| Compound | Symmetry | Method | Remark | Result |
|---|---|---|---|---|
| CdZnTe<sub>2</sub>(110)–YPd<sub>3</sub> interface | - | ML-r2SCAN with HSE06 band edges | this method failed a lab check | electron barrier 0.5 eV |
| CoCr<sub>2</sub>Te | I4/mmm | ML-r²SCAN | - | formation energy 0.1 eV per atom |
| amorphous Ge7Ga5Te36Se52 | - | ML-HSE06 | a learned potential made the glass | predicted gap without tail states 1.6 eV |
| FrCrN<sub>2</sub> | P-4m2 | ML-r²SCAN | - | resistivity at 300 K 45 μΩ cm |
| BaCaAg | P2<sub>1</sub>/c | ML-r²SCAN | - | predicted band gap 0.0 eV |
| Tc<sub>2</sub>Co<sub>3</sub>Al(1 0 0) surface | Cmmm | ML-r²SCAN | - | work function 4.8 eV |
| P63/mmc Ti2AlN(10-10) on I4/mcm CuAl2(101), fit 2 | - | ML-r2SCAN+rVV10 | this method failed a lab check | work of separation 2.0 J/m² |
| Sc<sub>12</sub>Al<sub>3</sub>Ge<sub>2</sub>N<sub>7</sub> | P321 | ML-r²SCAN | - | bulk modulus 128 GPa |
| Ca<sub>4</sub>Tc<sub>3</sub>O<sub>10</sub> | I4/mmm | ML-r2SCAN+U | - | hole mass 2.2 m_e |
| monoclinic AlNbO<sub>4</sub>(001)/TiO<sub>2</sub>(101) (I4<sub>1</sub>/amd) interface | - | ML-r2SCAN+rVV10 with HSE06 band edges | - | valence offset (film less substrate) 0.0 eV |
| AlGe2Si2As | P3m1 | ML-r2SCAN+rVV10 | - | mean lattice thermal conductivity with one isotope of each element at 300 K by the Boltzmann equation in r2SCAN 93 W/(m K) |
| ordered BeSi<sub>0.5</sub>Ge<sub>0.5</sub>N<sub>2</sub>(0 1 0) surface | Pc | ML-r²SCAN | - | adsorption energy of CO by r2SCAN -1.2 eV |
| BaMg<sub>4</sub>Zn<sub>9</sub> | I4/mcm | ML-r²SCAN | - | bulk modulus 60 GPa |
| Mg<sub>4</sub>AlHg<sub>3</sub>I<sub>12</sub> | P4/mnc | ML-r2SCAN+U+rVV10 | - | predicted band gap 0.6 eV |
| Cu<sub>3</sub>SnO<sub>5</sub> | Cm | ML-r²SCAN | - | static dielectric constant 12 |
| LaIrH<sub>4</sub> | Cmcm | ML-r²SCAN | - | resistivity at 300 K 37 μΩ cm |